Machine-learning estimates, not calculations

We ran ML-hybrid DFT (HSE06) on K on Si's site next to a vacancy of O in HfSiO4 (space group I41/amd) and found that its binding energy (positive if they attract) (K_Si(-1) + v_O(+2) → K_Si–v_O(+1)) is 4.5 eV.
We ran surrogate hybrid DFT (HSE06) on F on N's site next to Y on Ga's site in wurtzite GaN (space group P63mc) and found that its binding energy (positive if they attract) (F_N(+2) + Y_Ga(0) → F_N–Y_Ga(+2)) is 0.51 eV.
When an oxygen–gallium defect pair (Oᵢ–Ga(C)) in 4H-SiC is calculated with ML-hybrid DFT (HSE06), the binding energy (positive if they attract) (between neutral defects) is 0.93 eV.
We ran ML-predicted hybrid DFT (HSE06) on Al on Hf's site next to Re on Hf's site in HfO2 (space group Pca21) and found that its binding energy (positive if they attract) (Al_Hf(-1) + Re_Hf(0) → Al_Hf–Re_Hf(-1)) is 0.1 eV.